formula	space group	functional	result
Mn7Zn4Al5	P4mm	ML-DFT-r2SCAN	DOS at E_F 0.445 per eV per atom
Mg3Rh2Cu	Cmmm	ML-DFT-r2SCAN	reflectance at 450 nm 54.1 %